Predictions of a model fitted to DFT for materials that may not exist (not first-principles results).

Compound & Symmetry & Case & Method & Remark & Result \\
\hline
PuBiCs₂O₆ & Fm-3m, no. 225 & - & ML-r²SCAN+U & - & ΔEf -2.03 eV per atom \\
amorphous Zr77Al23 oxynitride with 50% N & - & - & ML-DFT (r2SCAN) & a learned potential made the glass & εs 25.3 \\
a-Hf₀.₈B₀.₂O₁.₉/InP insulator-semiconductor interface & - & - & ML-r²SCAN with hybrid band edges & a learned potential made the glass; this method failed a lab check & conduction-band offset ΔEc (Hf₀.₈B₀.₂O₁.₉ relative to InP) 2.88 eV \\
ZnTe/AlAs₀.₈₁₂₅Sb₀.₁₈₇₅ on InP(110) & - & - & ML-HSE06 with spin–orbit coupling & this method failed a lab check & VBO (ZnTe relative to AlAs₀.₈₁₂₅Sb₀.₁₈₇₅) 0.23 eV \\
τ-AlNi₂₀B₁₄ & - & - & ML-DFT (r2SCAN) & - & G-modulus 101 GPa \\
Al6RuI10 & P-1 & (010) surface, from the bulk band edges & ML-hybrid DFT (HSE06) & - & ionization potential 5.63 eV \\
amorphous Al₀.₄₃Si₀.₃₁Sr₀.₂₆OxNy (N/(N+O) = 0.4) & - & - & ML-DFT (r2SCAN) & a learned potential made the glass & predicted band gap Eg including band-tail states 2.94 eV \\
HfMg₂O₄ & C2/m, no. 12 & Al_Mg & ML-DD-RSH-CAM & further charges may be stable & (1+/0) donor level above the valence band 6.52 eV \\
SnZnIrSr & Amm2, no. 38 & - & ML-hybrid DFT (HSE06) & - & predicted E_gap 0.00 eV \\
(001)-oriented Hf₄AlSi₂Au₃ surface & P-1, no. 2 & - & ML-DFT (PBEsol) & - & specific surface energy 1.55 J m-2 \\
Cs₂Hf₃O₈ & Immm, no. 71 & - & ML-hybrid DFT (HSE06) & - & predicted E_gap 4.10 eV \\
ZrThSiN₄ & P2₁/c, no. 14 & - & ML-DFT (r2SCAN) & without LO-TO splitting & highest Γ-point phonon frequency 909 cm^-1 \\
CaAg2VO4 & P-1 & - & ML-r²SCAN+U & - & ΔEf -1.96 eV per atom \\
amorphous Si44Y43Ta13 oxide & - & - & ML-DFT (r2SCAN) & a learned potential made the glass & E_form -3.31 eV per atom \\
BiIn2SbO8 & Cmmm & - & ML-DFT (r2SCAN) & - & mh 1.88 mₑ \\
Pd(001) deposited on TaSi₂(10−11) (C40 type) & - & - & ML-r²SCAN+rVV10 & this method failed a lab check & ideal work of separation 4.53 J m-2 \\
Cs4La3CeS8 & R-3m & - & ML-hybrid DFT (HSE06) & - & predicted E_gap 2.85 eV \\
(01-1)-oriented SrZnMoP₂O₈ surface & P-1, no. 2 & - & ML-r²SCAN+U & - & ionization potential 5.23 eV \\
Ir(001) deposited on LiTaO₃(10−10) (lithium niobate type) & - & - & ML-r²SCAN+rVV10 with HSE06 band edges & - & electron Schottky barrier 1.91 eV \\
Fe₂Sb₉H₃O₂₇ & P-1, no. 2 & - & ML-r²SCAN+D4 & - & bulk modulus K 138 GPa \\
Y₁₃Lu₃O₂₄ & P1, no. 1 & - & ML-DFT (r2SCAN) & - & average electron effective mass 0.55 mₑ \\
(130)-oriented HfBaTe₃ surface & Cmcm, no. 63 & - & ML-RPBE & - & adsorption energy of atomic chlorine at the GGA-RPBE level -0.75 eV \\
LaMoIn4 & Imm2 & - & ML-DFT (r2SCAN) & - & ΔEf -0.23 eV per atom \\
amorphous Sb₄₇Se₅₃ & - & - & ML-r²SCAN+rVV10 & a learned potential made the glass & volumetric mass density 5.34 g/cm3 \\
Ag₈Cu₂Sb₃Te₃Se₁₆ & C2/m, no. 12 & - & ML-DFT (r2SCAN) & without LO-TO splitting & highest Γ-point phonon frequency 213 cm^-1 \\
MgGa12Fe3S16 & Cmm2 & neutral Fe vacancy, Fe-rich & ML-DFT (r2SCAN) & - & ΔEf 0.63 eV \\
amorphous Ti0.6Nb0.4O2.2 on 4H-SiC & - & - & ML-r²SCAN with hybrid band edges & a learned potential made the glass; this method failed a lab check & conduction-band offset ΔEc (Ti₀.₆Nb₀.₄O₂.₂ relative to 4H-SiC) -0.29 eV \\
amorphous Al₀.₃₉Si₀.₃₇La₀.₂₄O₁.₆₈₅ & - & - & ML-DFT (r2SCAN) & a learned potential made the glass & E_form -3.22 eV per atom \\
Co₈Mg₁₇O₇ & Fm-3m, no. 225 & - & ML-DFT (r2SCAN) & - & G-modulus 69 GPa \\
amorphous Ge₂₉S₁₇Te₅₄ & - & - & ML-hybrid DFT (HSE06) & a learned potential made the glass & predicted electronic gap not counting tail states 1.46 eV \\
Zr₃Ti/a-Al₂O₃ & - & - & ML-DFT (r2SCAN) & a learned potential made the glass; this method failed a lab check & EWF 3.69 eV \\
Ni₁₁GaMn₂Y₂As₆ & P-3m1, no. 164 & - & ML-DFT (r2SCAN) & without LO-TO splitting & highest Γ-point phonon frequency 294 cm^-1 \\